Surrogate-model predictions

compound  space group  case  theory  result
alpha-gallium nitride  -  defect pair of substitutional rhenium on the gallium site and substitutional sulfur on the nitrogen site  ML-HSE06  binding energy of the complex (Re<sub>Ga</sub><sup>•••</sup> + S<sub>N</sub><sup>•</sup> ⇌ (Re<sub>Ga</sub>–S<sub>N</sub>)<sup>••••</sup>, energy released on pairing) -1.95 eV
wurtzite BeO  P63mc  Ca on Be's site next to Nb on Be's site  ML-estimated HSE06  binding energy of the complex (Ca<sub>Be</sub><sup>×</sup> + Nb<sub>Be</sub><sup>••</sup> ⇌ (Ca<sub>Be</sub>–Nb<sub>Be</sub>)<sup>••</sup>, energy released on pairing) 0.24 eV
monoclinic hafnium oxide  P2<sub>1</sub>/c, no. 14  defect pair of substitutional carbon on the oxygen site and substitutional tungsten on the hafnium site  ML-predicted HSE06  binding energy of the complex (E<sub>F</sub> at the CBM, energy released on pairing) -0.35 eV
zircon-type ZrSiO<sub>4</sub>  -  defect pair of substitutional gallium on the zirconium site and substitutional strontium on the silicon site  estimated HSE06  binding energy of the complex (Ga<sub>Zr</sub>′ + Sr<sub>Si</sub>′ ⇌ (Ga<sub>Zr</sub>–Sr<sub>Si</sub>)′′, energy released on pairing) 0.83 eV
cassiterite (tin dioxide)  -  defect pair of substitutional nitrogen on the oxygen site and the beryllium interstitial  estimated HSE06  binding energy of the complex (E<sub>F</sub> at midgap, energy released on pairing) 0.77 eV
zinc-blende GaAs  F-43m  Cd on Ga's site next to interstitial Mn  ML-estimated HSE06  binding energy of the complex (Cd<sub>Ga</sub>′ + Mn<sub>i</sub><sup>••</sup> ⇌ (Cd<sub>Ga</sub>–Mn<sub>i</sub>)<sup>•</sup>, energy released on pairing) 0.83 eV
beta-silicon nitride  -  defect pair of substitutional phosphorus on the nitrogen site and antisite silicon on the nitrogen sublattice  ML-HSE06  binding energy of the complex (E<sub>F</sub> at the VBM, energy released on pairing) 0.31 eV
α-quartz silica  P3<sub>2</sub>21, no. 154  defect pair of substitutional beryllium on the silicon site and substitutional carbon on the silicon site  ML-predicted HSE06  binding energy of the complex (E<sub>F</sub> at midgap, energy released on pairing) 0.34 eV
zinc-blende indium phosphide  F-43m, no. 216  defect pair of the chlorine interstitial and the oxygen interstitial  ML-estimated HSE06  binding energy of the complex (Cl<sub>i</sub><sup>•</sup> + O<sub>i</sub><sup>×</sup> ⇌ (Cl<sub>i</sub>–O<sub>i</sub>)<sup>•</sup>, energy released on pairing) 0.42 eV
β-Ga2O3  C2/m  La on Ga's site next to Mo on Ga's site  ML-estimated HSE06  binding energy of the complex (La<sub>Ga</sub><sup>×</sup> + Mo<sub>Ga</sub><sup>×</sup> ⇌ (La<sub>Ga</sub>–Mo<sub>Ga</sub>)<sup>×</sup>, energy released on pairing) 0.09 eV
4H-silicon carbide  -  defect pair of substitutional barium on the silicon site and the sodium interstitial  estimated HSE06  binding energy of the complex (neutral pair from neutral constituents, energy released on pairing) 2.87 eV
bixbyite indium oxide  -  defect pair of substitutional arsenic on the indium site and substitutional zirconium on the indium site  ML-estimated HSE06  binding energy of the complex (As<sub>In</sub><sup>×</sup> + Zr<sub>In</sub><sup>•</sup> ⇌ (As<sub>In</sub>–Zr<sub>In</sub>)<sup>•</sup>, energy released on pairing) 0.26 eV